Machine-learning estimates, not calculations

* Fm-3m Ni(110) on R-3 MnTiO3(0001): surrogate r2SCAN+rVV10 (remark: this method failed a lab check: work of separation) work of interfacial separation 1.56 J/m2
* Cu3NbS4 (110) deposited on YF3 (010): surrogate r2SCAN+rVV10 work of interfacial separation 0.45 J/m2
* P21/m Nb2Se3(10-1) on Fd-3m Ge(110): surrogate r2SCAN+rVV10 (remark: this method failed a lab check: work of separation) work of interfacial separation 0.88 J/m2
* Cmcm YGe(010) on P-3m1 ZrSe2(0001): surrogate r2SCAN+rVV10 (remark: this method failed a lab check: work of separation) work of interfacial separation 1.46 J/m2
* Fm-3m Co(100) on Fm-3m TiC(100): surrogate r2SCAN+rVV10 work of interfacial separation 3.38 J/m2
* Au (100) deposited on AlTi4N3 (0001): surrogate r2SCAN+rVV10 work of interfacial separation 4.44 J/m2
* PaAs2 (001) deposited on AlWO4 (20-1): surrogate r2SCAN+rVV10 (remark: this method failed a lab check: work of separation) work of interfacial separation 0.93 J/m2
* Ta2Si (101) deposited on Nb3Si (100): surrogate r2SCAN+rVV10 work of interfacial separation 4.11 J/m2
* CuAl2 (101) deposited on TiAl (101): surrogate r2SCAN+rVV10 work of interfacial separation 2.92 J/m2
* MoP (10-10) deposited on AlN (10-10): surrogate r2SCAN+rVV10 (remark: this method failed a lab check: work of separation) work of interfacial separation 1.85 J/m2
* YAg (100) deposited on Na (100): surrogate r2SCAN+rVV10 work of interfacial separation 1.14 J/m2
* AgI (111)A deposited on TlBiTe2 (01-12): surrogate r2SCAN+rVV10 work of interfacial separation 0.71 J/m2